cubic KBaH3 (potassium barium hydride) (Pm-3m) was studied in ML-r²SCAN, where its static relative permittivity equals 11.6.

triclinic F8 Hf2 O1 (P1) was studied in ML-r2SCAN+U+rVV10 (remark: without LO-TO splitting), where its highest-frequency Γ mode without LO–TO splitting equals 1080 cm^-1.